Mg3Te2Se (Cc), Cr_Mg, in the growth regime where the defect forms most readily; ML-r²SCAN+rVV10 with HSE06 band edges (remark: further charges may be stable); formation energy with the Fermi level at midgap: 1.02 eV